ML estimates for known or invented materials (not first-principles results)

[ML-r²SCAN] β-Ga2O3(001) contacted by HfN: interface energy = -1.51 J m⁻²
[ML-r²SCAN] Ge(110) contacted by ErGa3: interface energy = 0.46 J m⁻²
[ML-r²SCAN] CdS(000-1) contacted by Ta2B: interface energy = 0.60 J m⁻²
[ML-r²SCAN] Ge(111) contacted by EuSi2: interface energy = -0.12 J m⁻²
[ML-r²SCAN] GaN(000-1) contacted by CoSn2: interface energy = 1.27 J m⁻²
[ML-r²SCAN] Si(001) contacted by Ti3Ir: interface energy = 0.10 J m⁻²
[ML-r²SCAN] AlGaSb2(001) contacted by ScZn12: interface energy = 0.64 J m⁻²
[ML-r²SCAN] InAs(001) contacted by Mo2S3: interface energy = 0.53 J m⁻²
[ML-r²SCAN] β-Ga2O3(001) contacted by Ta: interface energy = -1.33 J m⁻²
[ML-r²SCAN] InAlP2(001) contacted by ZrZn: interface energy = -0.47 J m⁻²
[ML-r²SCAN] CdTe(001) contacted by NbSi2: interface energy = 1.51 J m⁻²
[ML-r²SCAN] β-Ga2O3(100) contacted by Ti2AlC: interface energy = -3.36 J m⁻²
[ML-r²SCAN] 4H-SiC(000-1) contacted by Ni2Ge: interface energy = 1.42 J m⁻²
[ML-r²SCAN] TaCr2 on CdSe(0001): interface energy = 0.77 J m⁻²
[ML-r²SCAN] Ge(110) contacted by Mo3Si: interface energy = 1.46 J m⁻²
[ML-r²SCAN] ZnO(10-10) contacted by V2C: interface energy = 0.50 J m⁻²